Estimates, from a fitted model

For each compound: ML-estimated formation enthalpy [eV per atom]; ML-estimated bulk modulus [GPa]; ML-estimated melting point [K]; ML-estimated average volume per atom [Å³]; ML-estimated thermal conductivity λ [W/(cm K)]
tellane is 0.10 8 330 20.9 0.0476
BrHMgO is -1.91 38 910 14.47 0.0284
Sr2In2Si2O9 is -2.87 120 2000 12.96 0.0314
PdCo2Mn12HfDy is -0.17 120 1500 14.18 0.0300
Li3BAs2 is -0.46 27 1000 18.08 0.0489
Tl2CaS4 [Cmcm] is -0.81 33 920 25.2 0.0084
Cs4HgBr6 is -1.69 11 750 40.8 0.00343
HgRbCl3 is -1.41 26 630 30.0 0.0084
HfSr2F8 is -4.19 67 1300 13.72 0.0165
Co3Be7 is -0.27 160 1600 8.46 0.501
Zr0.7O0.3H1.96 is -0.91 110 1400 8.19 0.127
NdP6 is -0.57 53 1200 20.6 0.0354
YbBaSi4N7 is -1.52 180 2400 11.81 0.091
KInCl4 is -1.67 13 650 30.0 0.0108
Cu8GeTe6 is -0.14 57 1100 21.8 0.0112
ZrN0.28Bi0.28 [Fm-3m] is -1.04 130 2100 19.06 0.086
Bi2CeSe5 is -0.92 45 1300 28.2 0.0078
K4CaSO6 is -2.26 42 1200 16.69 0.0125
CdSeS4 [Pmn21] is -0.26 26 750 23.8 0.0120
Pt5Er2Zr is -1.16 170 2200 17.83 0.162
Zn2Os3O8 is -1.27 180 1500 11.14 0.0490
Rh2FeAl is -0.65 210 1800 13.37 0.461
Os2Yb is -0.23 210 2300 17.53 0.103
caesium selenide [Fm-3m] is -1.31 14 920 45.5 0.0083